Task: estimate the ML-r2SCAN+rVV10 result for amorphous indium gallium germanium oxide (In$_{0.8}$Ga$_{0.13}$Ge$_{0.07}$O$_{1.535}$) (remark: a learned potential made the glass).
Answer: Young's modulus (Y) 107 GPa

Task: estimate the ML-r2SCAN+rVV10 result for amorphous Hf58Al30Si12 oxide (remark: a learned potential made the glass).
Answer: Young's modulus (Y) 141 GPa

Task: estimate the ML-r2SCAN+rVV10 result for amorphous SiBON (32.5 at.% Si, 7.1 at.% B, 29.6 at.% O and 30.8 at.% N) (remark: a learned potential made the glass).
Answer: Young's modulus (Y) 146 GPa

Q: What does ML-r2SCAN+rVV10 give for amorphous HfSiON (30.9 at.% Hf, 4.2 at.% Si, 53.8 at.% O and 11 at.% N) (remark: a learned potential made the glass)?
A: The Young's modulus (Y) is 149 GPa.